Estimated by a model fitted to DFT

With ML-r2SCAN+rVV10, we obtain for P63/mmc Zr2N2S(0001) on R-3m KLaO2(0001) an ideal work of separation (W_sep) of 0.42 J/m2. Calculations on Cmcm CrB(111) on P4/mmm MnPd(110) with ML-r2SCAN+rVV10 yield an ideal work of separation (W_sep) of 3.64 J/m2. Calculations on Pd(111) on Mo2N(101) (anti-anatase structure) with ML-r2SCAN+rVV10 (remark: this method has passed no lab check, and failed one on pairs that react) yield a separation work of 3.69 J/m2. Calculations on the nickel(100)/indium antimonide (110) interface with ML-r2SCAN+rVV10 (remark: this method failed a lab check: work of separation) yield an ideal work of separation (W_sep) of 2.41 J/m2.